Surrogate-model predictions

Compound; Space group; Case; Functional; Result
zinc blende GaAs; F-43m, cubic; Ta-on-Ga substitution next to an O-on-As substitution (Ta_{Ga}–O_{As}); ML-estimated HSE06; association energy (> 0 is attractive) for n-type limit, E_F = E_c 0.95 eV
diamond cubic Si; -; Fe interstitial next to As at a substitutional site (Fe_{i}–As_{Si}); estimated HSE06; association energy (> 0 is attractive) for As_{Si}[+] + Fe_{i}[0] -> (As_{Si}–Fe_{i})[+] -0.01 eV
4H-SiC; -; missing C atom next to a Zn-on-C substitution (V_{C}–Zn_{C}); surrogate HSE06; association energy (> 0 is attractive) for Zn_{C}[−] + V_{C}[+] -> (Zn_{C}–V_{C})[0] 3.15 eV
β-Ga2O3; -; missing O atom next to a Ca-on-Ga substitution (V_{O}–Ca_{Ga}); estimated HSE06; association energy (> 0 is attractive) for Ca_{Ga}[−] + V_{O}[2+] -> (Ca_{Ga}–V_{O})[+] 1.34 eV
wurtzite GaN; P6_3mc, hexagonal; Si-on-Ga substitution next to a Nb-on-Ga substitution (Si_{Ga}–Nb_{Ga}); ML-HSE06; association energy (> 0 is attractive) for Nb_{Ga}[0] + Si_{Ga}[+] -> (Nb_{Ga}–Si_{Ga})[+] 0.13 eV
cubic BAs; F-43m, cubic; Y-on-B substitution next to a Hf-on-B substitution (Y_{B}–Hf_{B}); estimated HSE06; association energy (> 0 is attractive) for Hf_{B}[+] + Y_{B}[0] -> (Hf_{B}–Y_{B})[+] 0.08 eV
cubic BN; -; K-on-B substitution next to an As-on-N substitution (K_{B}–As_{N}); ML-estimated HSE06; association energy (> 0 is attractive) for neutral defects 2.3 eV
HfZrO4; Pc, monoclinic; Li interstitial next to an Y-on-Hf substitution (Li_{i}–Y_{Hf}), an ordered alloy; ML-predicted HSE06; association energy (> 0 is attractive) for Y_{Hf}[0] + Li_{i}[+] -> (Y_{Hf}–Li_{i})[+] 0.09 eV
anatase TiO2; -; Ta-on-Ti substitution next to an Al-on-Ti substitution (Ta_{Ti}–Al_{Ti}); ML-HSE06; association energy (> 0 is attractive) for Al_{Ti}[0] + Ta_{Ti}[+] -> (Al_{Ti}–Ta_{Ti})[+] 0.06 eV
α-Al2O3; -; C interstitial next to an Y-on-Al substitution (C_{i}–Y_{Al}); estimated HSE06; association energy (> 0 is attractive) for Y_{Al}[0] + C_{i}[−] -> (Y_{Al}–C_{i})[−] 0.61 eV
ferroelectric orthorhombic HfO2; -; W-on-Hf substitution next to a W-on-Hf substitution (W_{Hf}–W_{Hf}); ML-estimated HSE06; association energy (> 0 is attractive) for W_{Hf}[0] + W_{Hf}[+] -> (W_{Hf}–W_{Hf})[+] 0.36 eV
alpha-CaF2; -; O-on-F substitution next to a Mg-on-Ca substitution (O_{F}–Mg_{Ca}); estimated HSE06; association energy (> 0 is attractive) for Mg_{Ca}[0] + O_{F}[2+] -> (Mg_{Ca}–O_{F})[2+] 0.57 eV
zinc-blende InP; F-43m; Be on In's site next to Na on In's site; estimated HSE06; association energy (> 0 is attractive) for neutral defects 0.63 eV
InGaZnO4; P2/m, monoclinic; antisite O on the Zn sublattice next to a La-on-Zn substitution (O_{Zn}–La_{Zn}), an ordered alloy; ML-predicted HSE06; association energy (> 0 is attractive) for p-type limit, E_F = E_v -0.07 eV
rutile GeO2; P4_2/mnm, tetragonal; S-on-O substitution next to a Nb-on-Ge substitution (S_{O}–Nb_{Ge}); ML-predicted HSE06; association energy (> 0 is attractive) for p-type limit, E_F = E_v -0.87 eV
zinc blende SiGe; F-43m, cubic; H interstitial next to an Au-on-Si substitution (H_{i}–Au_{Si}), an ordered alloy; ML-estimated HSE06; association energy (> 0 is attractive) for E_F = E_v + E_g/2 0.82 eV
HfSiO4; I4_1/amd, tetragonal; missing O atom next to a Zn-on-Hf substitution (V_{O}–Zn_{Hf}); estimated HSE06; association energy (> 0 is attractive) for Zn_{Hf}[2−] + V_{O}[0] -> (Zn_{Hf}–V_{O})[2−] 0.67 eV
rhombohedral LaAlO3; R-3c, rhombohedral; Mn-on-Al substitution next to a C-on-O substitution (Mn_{Al}–C_{O}); ML-estimated HSE06; association energy (> 0 is attractive) for C_{O}[2+] + Mn_{Al}[−] -> (C_{O}–Mn_{Al})[+] 1.57 eV
wurtzite AlN; -; Sn-on-Al substitution next to an In-on-Al substitution (Sn_{Al}–In_{Al}); surrogate HSE06; association energy (> 0 is attractive) for E_F = E_v + E_g/2 -0.04 eV
2H-WSe2; -; Si-on-Se substitution next to an O-on-Se substitution (Si_{Se}–O_{Se}); surrogate HSE06; association energy (> 0 is attractive) for E_F = E_v + E_g/2 0.11 eV
tetragonal SrTiO3; I4/mcm; Mg on Ti's site next to interstitial Mn; ML-estimated HSE06; association energy (> 0 is attractive) for Mg_{Ti}[2−] + Mn_{i}[4+] -> (Mg_{Ti}–Mn_{i})[2+] 0.83 eV
monoclinic ZrO2; P2_1/c, monoclinic; native O interstitial next to a La-on-Zr substitution (O_{i}–La_{Zr}); estimated HSE06; association energy (> 0 is attractive) for La_{Zr}[−] + O_{i}[2+] -> (La_{Zr}–O_{i})[+] 1.12 eV
2H-MoS2; -; native Mo interstitial next to a Be-on-Mo substitution (Mo_{i}–Be_{Mo}); ML-estimated HSE06; association energy (> 0 is attractive) for Be_{Mo}[3−] + Mo_{i}[+] -> (Be_{Mo}–Mo_{i})[2−] 2.83 eV
alpha-quartz SiO2; -; native O interstitial next to a N-on-O substitution (O_{i}–N_{O}); estimated HSE06; association energy (> 0 is attractive) for N_{O}[+] + O_{i}[+] -> (N_{O}–O_{i})[2+] 1.85 eV